# Properties predicted by machine learning (not first-principles results)

[ML-r2SCAN+rVV10] Pd₂₀Te₇ (011̄2) [R3̄] deposited on Ni₃S₂ (101̄1) [R32]: shortest interatomic distance across the interface = 2.36 Å
[ML-r2SCAN] tetragonal Pd₂Pt₃ (P4/mmm): ρλ along the worst axis = 6.6 ×10⁻¹⁶ Ω m²
[ML-HSE06+SOC] GaAs₀.₅₆₂₅P₀.₄₃₇₅/In₀.₄₃₇₅Ga₀.₅₆₂₅As heterostructure (substrate: GaAs(110)): estimated E_g(GaAs₀.₅₆₂₅P₀.₄₃₇₅) = 1.61 eV
[ML-r2SCAN+rVV10 shifted to the HSE06 gap] rhombohedral Ag₂SnCl₆ (R3̄): Abbe coefficient = 24.9
[ML-r2SCAN] tetragonal Ba₂Pt₃SiGe₄ (P4̄m2): imaginary part of the interband dielectric function at 5 eV = 7.59
[ML-r2SCAN] GaSi3 (Pmma): magnetization M = 0.000 μB/atom
[ML-r2SCAN] tetragonal MnCr₂InB (P4/mmm): C_abs/V of a small sphere in water (700–1350 nm) = 4.68 μm²/μm³
[ML-HSE06] triclinic Sb₂OTe₂ (P1̄): refr. index = 3.47
[ML-HSE06] Ag2EuGeSeS3 (P-1): estimated minimum vertical band gap in the presence of SOC = 1.22 eV
[ML-r2SCAN] tetragonal LaSi₄Ag₃Pt₂ (I4mm): elastic stiffness constant C66 = 38.2 GPa
[ML-r2SCAN] rhombohedral MgCrV₃S₈ (R3m): max. plasma freq. = 0.73 eV
[ML-HSE06] monoclinic strontium magnesium niobate (Sr₃MgNb₂O₉) (P2₁/c): refr. index = 2.02
[ML-r2SCAN] monoclinic Ba₂SrTaO₆ (C2/m): DOS(E_F) (with SOC) = 0.589 per eV per atom
[ML-r2SCAN] monoclinic BaIn₄Sb₆ (C2/c), 300 K: median heat-carrier MFP = 32.4 nm
[ML-r2SCAN+rVV10 with HSE06 band edges] Co₂AlSi₂ (112̄0) [P3̄m1] on top of SiO₂ (100) [P4₁2₁2] (remark: this method failed a lab check): Schottky barrier to the valence band = 4.02 eV
[ML-r2SCAN+U shifted to the HSE06 gap] NiVPO6 (P-31c): estimated optical absorption onset relative to E_g = 0.114 eV